A fitted model's guesses for possibly hypothetical materials (not simulated directly):

According to ML-r2SCAN+rVV10, Mo2Nb2O11 (R-3m, rhombohedral) has an energy of formation of -2.45 eV/atom.

At the ML-DFT-r2SCAN level, a dilute Mg solute in Sn (I41/amd) shows a heat of solution from its element of 0.01 eV.

At the ML-QSGW level, BaCdNiO5Pd (R-3m, rhombohedral) shows an estimated band gap of 3.54 eV.

According to ML-DFT-r2SCAN, As3Ba6N6Ni2P3 (Fd-3m, cubic) has an electronic permittivity of 8.9.